{"compound": "La3MgGeS7", "space_group": "P63", "method": "ML-r2SCANh", "heat of formation [eV/atom]": -1.96}